Estimated by a model fitted to DFT

| Compound | Theory | Ideal work of separation (W_sep) [J m-2] |
|---|---|---|
| Dy(0001)/W₂C(010) stack | ML-predicted r²SCAN+rVV10 | 4.3 |
| PdCoO₂(011̄5)/CoPt(101) stack | ML-predicted r²SCAN+rVV10 | 2.12 |